Values estimated by a neural network for real and hypothetical materials (not calculations):

Crystal; Functional; Remark; Work of separation [J/m²]
SiB3(110) [Imma] on a TiH2(112) [I4/mmm] substrate; ML-r²SCAN+rVV10; this method failed a lab check; 2.73